At the ML-r²SCAN+rVV10 level, the 413 MAX phase AlTi₄N₃(0001)/tetragonal Bi₂O₂Se(103) interface (remark: this method failed a lab check) shows a work of separation (WoS) of 4.0 J/m2.

At the ML-r²SCAN+rVV10 level, La6GeP2Te3 (C2/m) shows a plasma frequency of 3.1 eV.

At the ML-DFT-r2SCAN level, LaSiCd(100) surface (#62) shows a work function Φ of 2.4 eV.

According to ML-DFT-r2SCAN, CaTe₂O₅ (#14) has an estimated band gap of 4.0 eV.